Formula	Functional	Schottky barrier height for electrons [eV]
CuZn(110) deposited on rhombohedral oxyfluoride-type YOF(0001)	ML-r2SCAN+rVV10 with HSE06 band edges	3.22
Rh(001) deposited on rock salt-type NaCl(001)	ML-r2SCAN+rVV10 with HSE06 band edges	2.67
Re(0001) deposited on β-NaFeO2-type LiGaO2(010)	ML-r2SCAN+rVV10 with HSE06 band edges	1.39
Bi(0001) deposited on Sr-terminated orthorhombic perovskite-type SrZrO3(101)	ML-r2SCAN+rVV10 with HSE06 band edges	2.92
Ga(010) deposited on scheelite-type LiYF4(112)	ML-r2SCAN+rVV10 with HSE06 band edges	4.12
Fe(110) deposited on thortveitite-type Y2Si2O7(111)	ML-r2SCAN+rVV10 with HSE06 band edges	2.19
Mg(0001) on SrF2(111) (fluorite structure)	ML-r2SCAN+rVV10 with HSE06 band edges	2.14
Ni(111) deposited on TiO2-terminated cubic perovskite-type BaTiO3(001)	ML-r2SCAN+rVV10 with HSE06 band edges	0.14
Cu(111) deposited on Si-terminated X1 oxyorthosilicate-type La2SiO5(010)	ML-r2SCAN+rVV10 with HSE06 band edges	2.31
Mo(110) deposited on Ca-terminated orthorhombic perovskite-type CaSnO3(010)	ML-r2SCAN+rVV10 with HSE06 band edges	0.07
CoAl(110) deposited on BaO-terminated cubic perovskite-type BaTiO3(001)	ML-r2SCAN+rVV10 with HSE06 band edges	1.60
AgMg(110) on BaF2(111) (fluorite structure)	ML-r2SCAN+rVV10 with HSE06 band edges	2.24
Ir(111) on HfSiO4(100) (zircon structure)	ML-r2SCAN+rVV10 with HSE06 band edges	3.27
K(110) deposited on rhombohedral trifluoride-type AlF3(11−20)	ML-r2SCAN+rVV10 with HSE06 band edges	1.25
Pb(111) deposited on γ-LiAlO2-type LiAlO2(100)	ML-r2SCAN+rVV10 with HSE06 band edges	2.32
Os(0001) deposited on ilmenite-type MgTiO3(0001)	ML-r2SCAN+rVV10 with HSE06 band edges	2.14
Pd(111) on GaN(10−10) (wurtzite structure)	ML-r2SCAN+rVV10 with HSE06 band edges	1.77
Pd(111) deposited on HfO2(001) (tetragonal zirconia type)	ML-r2SCAN+rVV10 with HSE06 band edges	2.37
Sb(0001) on MgAl2O4(001) (spinel structure)	ML-r2SCAN+rVV10 with HSE06 band edges	3.76
TiAl(101) on YAlO3(001) (orthorhombic perovskite structure)	ML-r2SCAN+rVV10 with HSE06 band edges	2.85
Pd(111) deposited on HfO2(111) (baddeleyite type)	ML-r2SCAN+rVV10 with HSE06 band edges	2.46
Na(110) deposited on orthorhombic perovskite-type CaTiO3(001)	ML-r2SCAN+rVV10 with HSE06 band edges	-0.09
Sn(100) deposited on calcite-type CaCO3(10−14)	ML-r2SCAN+rVV10 with HSE06 band edges	3.68
Tl(0001) deposited on rutile-type SnO2(110)	ML-r2SCAN+rVV10 with HSE06 band edges	-0.47